{"formula": "Ca2W3O8", "sg": "Cm", "xc": "ML-r²SCAN+U", "effective LO phonon energy ħω_LO [meV]": 67}